Surrogate-model predictions

Task: estimate the surrogate HSE06 result for Li on Zn's site next to interstitial F in wurtzite ZnO.
Answer: charge-neutral pair binding energy 1.51 eV

Task: estimate the ML-estimated HSE06 result for a nearest-neighbor pair of interstitial Mn and As in place of one Ge atom in diamond-cubic Ge.
Answer: energy gain upon As_Ge(+1) + Mn_i(0) + e⁻ → As_Ge–Mn_i(0) 0.3 eV

Q: What does ML-estimated HSE06 give for Be on Al's site next to Be on Al's site in corundum (Al2O3)?
A: The complex binding energy for total charge -1 is 0.37 eV.

Q: What does ML-predicted HSE06 give for a complex of one Y atom in place of a host Ga atom and Si on the Ga sublattice at nearest-neighbour separation in wurtzite GaN?
A: The binding energy (positive if they attract) (Si_Ga(+1) + Y_Ga(0) → Si_Ga–Y_Ga(+1)) is 0.14 eV.

Q: What does surrogate HSE06 give for a single Y atom replacing Hf next to a single Li interstitial in monoclinic HfO2?
A: The neutral-state association energy is 5.28 eV.

Q: What does surrogate HSE06 give for substitutional B on the Y site with substitutional P on the O site as its nearest neighbour in cubic Y2O3 (space group Ia-3)?
A: The neutral complex dissociation energy is 1.83 eV.

Q: What does ML-HSE06 give for the first-neighbour pair formed by substitutional Ni on the La site and a single Al atom replacing La in hexagonal La2O3 (space group P-3m1)?
A: The energy lowering upon pairing, Al_La(0) + Ni_La(+1) → Al_La–Ni_La(+1) is 0.38 eV.

Task: estimate the surrogate HSE06 result for the complex formed by Be replacing Ge and vanadium replacing Si in zincblende Si0.5Ge0.5 (chemically ordered alloy).
Answer: binding energy (positive if they attract) (between neutral defects) 1.08 eV

Q: What does ML-estimated HSE06 give for the As vacancy next to interstitial O in zinc-blende AlAs (space group F-43m)?
A: The energy lowering upon pairing, v_As(+3) + O_i(0) → v_As–O_i(+3) is 1 eV.

Task: estimate the ML-HSE06 result for Ba replacing a Ga atom next to Si at a Ga site in zinc-blende GaAs.
Answer: binding energy (positive if they attract) (between neutral defects) 1.55 eV

Q: What does surrogate HSE06 give for the nearest-neighbour pair of an extra Li atom between lattice sites and the Se-on-Si substitution in diamond cubic Si (space group Fd-3m)?
A: The binding energy (positive if they attract) (Se_Si(0) + Li_i(+1) → Se_Si–Li_i(+1)) is 0.49 eV.

Task: estimate the ML-HSE06 result for an extra, interstitial O atom beside a W atom occupying a Ga site in β-Ga2O3 (space group C2/m).
Answer: charge-conserving binding energy for W_Ga(+1) + O_i(0) → W_Ga–O_i(+1) 1.45 eV

Task: estimate the estimated HSE06 result for As on O's site next to interstitial Cu in rutile SnO2 (space group P42/mnm).
Answer: association energy for As_O(+5) + Cu_i(+2) → As_O–Cu_i(+7) -2.47 eV

Q: What does ML-predicted HSE06 hybrid DFT give for a pair made of the vanadium interstitial and the copper interstitial in 4H-SiC?
A: The binding energy (positive if they attract) (Cu_i(-1) + vanadium_i(0) → Cu_i–vanadium_i(-1)) is 1.17 eV.

Task: estimate the ML-HSE06 result for a C atom occupying a S site next to Na at a W site in 2H-WS2.
Answer: binding energy (positive if they attract) (C_S(0) + Na_W(-1) → C_S–Na_W(-1)) 1.16 eV

Q: What does estimated HSE06 give for the Ga_Cd-Re_Cd pair in zinc-blende CdTe?
A: The charge-conserving binding energy for Ga_Cd(+1) + Re_Cd(0) → Ga_Cd–Re_Cd(+1) is 0.06 eV.

Q: What does ML-predicted HSE06 give for a nearest-neighbor pair of interstitial Na and B replacing an In atom in InGaZnO4 (space group P2/m) (an ordered alloy)?
A: The fixed-charge binding energy (q = +1) is 0.53 eV.

Task: estimate the surrogate HSE06 result for sulfur in place of one carbon atom paired with a copper atom at an interstitial site in C (space group Fd-3m).
Answer: stabilization energy of the pair in S_C(+1) + Cu_i(0) → S_C–Cu_i(+1) 2.28 eV

Task: estimate the ML-HSE06 result for a complex of a Se_As substitution and a F atom at an interstitial site in cubic BAs.
Answer: binding energy in the neutral charge state 2.64 eV

Task: estimate the ML-predicted HSE06 result for the first-neighbour pair formed by Al on the Ca sublattice and one Cd atom in place of a host Ca atom in alpha-CaF2.
Answer: stabilization energy of the pair in Al_Ca(-1) + Cd_Ca(-2) → Al_Ca–Cd_Ca(-3) 0.07 eV

Task: estimate the ML-estimated HSE06 result for the Mg_Ge-N_O complex in quartz-type GeO2.
Answer: binding energy of the complex formed via Mg_Ge(-2) + N_O(-1) → Mg_Ge–N_O(-3) -1.98 eV

Q: What does surrogate HSE06 give for a single Nb atom replacing Al as a nearest neighbour of the I_N substitutional defect in wurtzite AlN?
A: The energy lowering upon pairing, I_N(+1) + Nb_Al(0) → I_N–Nb_Al(+1) is 1.49 eV.

Q: What does surrogate HSE06 give for a nearest-neighbor pair of titanium replacing a zinc atom and silicon on the selenium site in zinc-blende ZnSe (space group F-43m)?
A: The pair binding energy (Si_Se(0) + Ti_Zn(+1) → Si_Se–Ti_Zn(+1)) is 1.17 eV.

Q: What does surrogate HSE06 give for N on Sb's site next to Zr on Ga's site in zinc-blende GaSb (space group F-43m)?
A: The binding energy with pair and constituents neutral is 0.52 eV.